Neural-network predictions for real and hypothetical materials.

| Crystal | Symmetry | Method | Hole mass [m_e] |
|---|---|---|---|
| MoSr2Na2O6 | C2/m | ML-r2SCAN meta-GGA | 4.3 |
| CdAl3SiN5 | P21 | ML-r2SCAN+rVV10 | 1.96 |
| SrUH8C6O8 | Cm | ML-r2SCAN meta-GGA | 8.8 |
| ThTl2F6 | P42/mnm | ML-r2SCAN meta-GGA | 2.07 |
| Na2TeBr6 | P21/c | ML-r2SCAN+rVV10 | 2.85 |
| C2H4N3O4PCd | Pca21 | ML-r2SCAN+rVV10 | 7.3 |
| BiSc2Na3Se3S3 | C2/m | ML-r2SCAN meta-GGA | 0.86 |
| Y2NaF7 | Cmm2 | ML-r2SCAN meta-GGA | 8.7 |
| C6H6LaNO8Mo | P-1 | ML-r2SCAN+rVV10 | 10.6 |
| GaCdBO4 | I-4 | ML-r2SCAN meta-GGA | 3.5 |
| HgScCl4 | P-1 | ML-r2SCAN+rVV10 | 3.14 |
| Tl2RbKBr4 | P2/m | ML-r2SCAN+rVV10 | 1.60 |
| AlGaYbSe2S2 | P4 | ML-r2SCAN+rVV10 | 39 |
| Y3Be4As2Au9S10 | P-1 | ML-r2SCAN+rVV10 | 0.80 |
| BaH22C22N6O4F6 | P-1 | ML-r2SCAN+rVV10 | 15.3 |
| Gd2Te3 | Ia-3 | ML-r2SCAN meta-GGA | 0.96 |